A (11-20) slab of barium platinum titanium oxide Ba6PtTi5O18 (P3m1) was studied in ML-r2SCAN+rVV10, where its valence band maximum below the vacuum level equals 5.66 eV.